Estimates from a network trained on simulations for possibly hypothetical materials

With ML-r²SCAN, we obtain for Nd3TeAlS7(11-20) surface (P6_3, no. 173) (from the bulk band edges) (remark: 4f levels left out) an ionization potential of 4.21 eV. With ML-r2SCAN+rVV10, we obtain for SrCaCdP2(010) surface (Cmc2_1, no. 36) (from the bulk band edges) an ionization potential of 2.91 eV. With ML-HSE06, we obtain for CsSn2Cl5(001) surface (I4/mcm, no. 140) (from the bulk band edges) an ionization potential of 5.68 eV. With ML-HSE06, we obtain for MgInBr3(010) surface (Pnma, no. 62) (from the bulk band edges) an ionization potential of 5.62 eV.